Estimated by a model fitted to DFT

We ran ML-r2SCAN+rVV10 on tetragonal V₅Si₃ (100)/tetragonal WSi₂ (001) and found that its W_sep is 4.99 J/m2.